Calculated results with some random noise added

Within approximate DFT-HSE06, the O self-interstitial (O_i) in cubic Y2O3 in Ia-3, cubic is found to have a trap level Et − Ev (2+/+) of 1.13 eV. Within approximate DFT-HSE06, Hf on Al's site next to Zn on Al's site in alpha-Al2O3 in R-3c is found to have a trap level Et − Ev (+/0) of 0.75 eV.